Rough figures, taken from calculations and perturbed at random

crystal & symmetry & system & theory & remark & transition level below conduction band (-3/-6) [eV] \\
\hline
HfO₂ & Pca2₁ & H–Ti complex (Hᵢ–Ti_Hf) & approximate hybrid DFT (HSE06) & some electrons of Ti_Hf–H_i(-6) may be the host's own; Ti_Hf–H_i(-6) may not be converged & 0.2 \\